Rough figures, taken from calculations and perturbed at random

approximate HSE06 predicts that a Sn_Ge-F_i pair in zinc-blende SiGe (modeled as an ordered alloy) has a charge-state transition level (+/−) referenced to the VBM of 0.51 eV.
approximate HSE06 predicts that Ca on La's site next to N on O's site in rhombohedral LaAlO3 (R-3c) has a binding energy E_b for Ca_La⁰ + N_O⁴⁺ -> (Ca_La–N_O)⁴⁺ (positive if bound) of 2.05 eV.
approximate HSE06 predicts that a Ga_Zr-V_O pair in m-ZrO2 has a charge-state transition level (2+/+) under the CBM of 4.75 eV.
approximate HSE06 predicts that P on Si's site next to a vacancy of Si in beta-Si3N4 (P63/m) (remark: P_Si–v_Si(-5) may not be converged; P_Si–v_Si can rearrange into a lower defect) has a charge-state transition level (3−/5−) referenced to the VBM of 6.36 eV.
approximate HSE06 predicts that a Mg_Ga-Si_As pair in ZB GaAs has a binding energy E_b for neutral defects (positive if bound) of -0.12 eV.
approximate HSE06 gives a Li_Ga-Ti_Ga pair in monoclinic Ga2O3 a binding energy E_b for Li_Ga⁰ + Ti_Ga⁺ -> (Li_Ga–Ti_Ga)⁺ (positive if bound) of 1.07 eV.
approximate HSE06 gives a Mg_Si-O_C pair in 4H-SiC (P6_3mc) (remark: at or just beyond a band edge in HSE06) a charge-state transition level (2+/+) under the CBM of 3.52 eV.
approximate HSE06 gives La_i migration in bixbyite Y2O3 (q = +3) a migration barrier in all three dimensions of 1.9 eV.
approximate HSE06 predicts that a Hf_Al-Y_Al pair in w-AlN has a binding energy E_b for Hf_Al⁰ + Y_Al⁰ -> (Hf_Al–Y_Al)⁰ (positive if bound) of -0.21 eV.
approximate HSE06 predicts that a N_O-Y_Hf pair in HfO2 (Pca2_1) has a binding energy E_b for N_O⁺ + Y_Hf⁻ -> (N_O–Y_Hf)⁰ (positive if bound) of 0.32 eV.
approximate HSE06 gives O on As's site next to Si on Al's site in zinc-blende AlAs (F-43m) a charge-state transition level (+/0) referenced to the VBM of 0.84 eV.
approximate HSE06 predicts that a V_Se-H_i pair in 2H-WSe2 has a charge-state transition level (+/0) referenced to the VBM of 0.42 eV.